Learned estimates of DFT results for real and hypothetical materials.

When amorphous 56.6SiO2-15.6Al2O3-27.7MgO (mol%) is calculated with an ML model of a learned potential, the density ρ is 2.53 g/cc.

When a-Ga18Ge7As20Se41S14 is calculated with an ML model of a learned potential, the density ρ is 4.24 g/cc.

We ran an ML model of a learned potential on a-Ge24Si6Sb22Te48 and found that its density ρ is 5.46 g/cc.

We ran an ML model of a learned potential on amorphous Si84Ta11Sr5 oxynitride with 18% N and found that its density ρ is 3.12 g/cc.

We ran an ML model of a learned potential on a-Si0.64Ta0.25Ti0.11O1.153N0.648 and found that its density ρ is 4.15 g/cc.

We ran an ML model of a learned potential on amorphous Si19Ga12Se69 and found that its density ρ is 3.62 g/cc.

We ran an ML model of a learned potential on amorphous Se62La38 oxide and found that its density ρ is 4.53 g/cc.

When a-Ga20As30Te50 is calculated with an ML model of a learned potential, the density ρ is 5.17 g/cc.